A fitted model's guesses for known or invented materials (not simulated directly):

[ML-RPBE] K3Li3Sm2I6Cl6 (C2/m), (20-1) surface: adsorption energy of N by RPBE = 2.13 eV
[ML-r²SCAN] Mg3Zr4Pt3C8 (R3m), (0001) surface: adsorption energy of CO by r2SCAN = -1.21 eV
[ML-r²SCAN] (110) BaTi35Sn21O11 surface (Cmmm, no. 65): adsorption energy of H by r2SCAN = -1.08 eV
[an ML model of the study of adsorption in HSE06 (starting from r2SCAN's structures)] GaZr2MoN5 (C2/m), (301) surface: adsorption energy of OH by HSE06 = -0.93 eV
[ML-RPBE] (102) Sc9MnIr4Pt2 surface (P4/mmm, no. 123): adsorption energy of O by RPBE = -2.55 eV
[an ML model of the study of adsorption in HSE06+D4 (starting from r2SCAN's structures)] ZnVO(AsO4) (Pnma), (211) surface: adsorption energy of F by HSE06+D4 = -0.85 eV
[ML-r²SCAN] (010) Ba2YMg3Pd2 surface (Imm2, no. 44): adsorption energy of S by r2SCAN = -3.21 eV
[an ML model of the study of adsorption in HSE06+D4 (starting from r2SCAN's structures)] (10-17) Ta8V12OsW3 surface (R-3m, no. 166): adsorption energy of H by HSE06+D4 = -1.37 eV
[an ML model of the study of adsorption in HSE06 (starting from r2SCAN's structures)] (111) IrO3 surface (Im-3, no. 204): adsorption energy of CO by HSE06 = -1.20 eV
[ML-RPBE] (31-2) Cr2V3C4 surface (C2/m, no. 12): adsorption energy of OOH by RPBE = 3.02 eV
[an ML model of the study of adsorption in HSE06 (starting from r2SCAN's structures)] RuW5N6 (I4/mmm), (110) surface: adsorption energy of OH by HSE06 = -0.88 eV
[an ML model of the study of adsorption in HSE06 (starting from r2SCAN's structures)] Al3Ni9Sn4Pt12Au3 (I4/mmm), (001) surface: adsorption energy of F by HSE06 = 1.27 eV